Surrogate-model predictions

Within surrogate r2SCAN+rVV10, Cmcm Pd<sub>3</sub>Te<sub>2</sub>(110) covered by Pm-3m TbZn(110) is found to have a work of separation of 2.7 J/m2.
Within surrogate r2SCAN+rVV10, Pm-3m KTaO<sub>3</sub>(110) covered by I4<sub>1</sub>/a BaMoO<sub>4</sub>(001) is found to have a work of separation of 0.8 J/m2.
Within surrogate r2SCAN+rVV10, P6<sub>3</sub>/mmc MnTe(10-10) covered by Fm-3m LiH(100) is found to have a work of separation of 0.3 J/m2.
F-43m SiC(110) on R-3c NdAlO3(11-20) was studied in surrogate r2SCAN+rVV10, where its work of separation equals 3 J/m2.
Fm-3m PtSn2(111) on Fm-3m Pt(100) was studied in surrogate r2SCAN+rVV10, where its work of separation equals 2.9 J/m2.
Within surrogate r2SCAN+rVV10, C2/m Sb<sub>2</sub>AsS<sub>2</sub>(20-1) covered by Cmcm CaTi<sub>2</sub>O<sub>4</sub>(021) (remark: this method failed a lab check: work of separation) is found to have a work of separation of 1.7 J/m2.
Within surrogate r2SCAN+rVV10, F-43m AlAs(110) covered by Im-3m V(100) (remark: this method failed a lab check: work of separation) is found to have a work of separation of 2.8 J/m2.
Fm-3m Ca(110) covered by P6<sub>3</sub>/mmc Tb(10-10) was studied in surrogate r2SCAN+rVV10, where its work of separation equals 1.3 J/m2.
Within surrogate r2SCAN+rVV10, Pbam Y4C5(100) on P63/mmc Mg(10-10) is found to have a work of separation of 1 J/m2.
I4/m Nb<sub>5</sub>Te<sub>4</sub>(100) covered by P6<sub>3</sub>/mmc Ti(10-11) was studied in surrogate r2SCAN+rVV10, where its work of separation equals 1.9 J/m2.
Within surrogate r2SCAN+rVV10, I4/mmm In(001) on R-3m CsICl2(12-32) (remark: this method failed a lab check: work of separation) is found to have a work of separation of 0.7 J/m2.
Within surrogate r2SCAN+rVV10, Pnma NiGe(001) covered by P6<sub>3</sub>/mmc Hf(10-11) is found to have a work of separation of 4.3 J/m2.
Pm-3m PrHg(100) on P-3m1 Nd2O3(0001) was studied in surrogate r2SCAN+rVV10 (remark: this method failed a lab check: work of separation), where its work of separation equals 1.2 J/m2.
Within surrogate r2SCAN+rVV10, P4<sub>2</sub>/m La<sub>2</sub>Pd<sub>2</sub>O<sub>5</sub>(100) covered by Fm-3m Ir(100) (remark: this method failed a lab check: work of separation) is found to have a work of separation of 1.7 J/m2.
P4<sub>2</sub>/mnm SnO<sub>2</sub>(110) covered by Fm-3m NiO(100) was studied in surrogate r2SCAN+rVV10, where its work of separation equals 1.4 J/m2.
Within surrogate r2SCAN+rVV10, I4/mmm NbGa3(001) on Pm-3m YZn(100) is found to have a work of separation of 2.8 J/m2.
Within surrogate r2SCAN+rVV10, I4/mmm Sr<sub>3</sub>Ti<sub>2</sub>O<sub>7</sub>(001) covered by P6<sub>3</sub>/mcm Zr<sub>5</sub>Al<sub>3</sub>C(10-10) (remark: this method failed a lab check: work of separation) is found to have a work of separation of 1.3 J/m2.
Within surrogate r2SCAN+rVV10, R-3c LaAlO<sub>3</sub>(11-20) covered by Fd-3m LaPt<sub>2</sub>(110) (remark: this method failed a lab check: work of separation) is found to have a work of separation of 2 J/m2.
Within surrogate r2SCAN+rVV10, the NaCl(001)–Rh(001) interface (remark: this method failed a lab check: a work of adhesion's change between two substrates) is found to have a work of separation of 0.6 J/m2.
Within surrogate r2SCAN+rVV10, Pnma MgB<sub>4</sub>(100) covered by P6<sub>3</sub>/mmc AuSn(0001) (remark: this method failed a lab check: work of separation) is found to have a work of separation of 1.8 J/m2.
R-3m Bi2Te3(0001) on P63/mmc TlInS2(0001) was studied in surrogate r2SCAN+rVV10, where its work of separation equals 0.2 J/m2.
Within surrogate r2SCAN+rVV10, Fm-3m HfC(100) covered by Fm-3m NiSi<sub>2</sub>(111) is found to have a work of separation of 2.4 J/m2.
Within surrogate r2SCAN+rVV10, the NiSi(011)–Li(110) interface (remark: this method has passed no lab check, and failed one on pairs that react) is found to have a work of separation of 2.6 J/m2.
Fm-3m LaH<sub>2</sub>(110) covered by Pm-3m ZrIr<sub>3</sub>(100) was studied in surrogate r2SCAN+rVV10, where its work of separation equals 2.5 J/m2.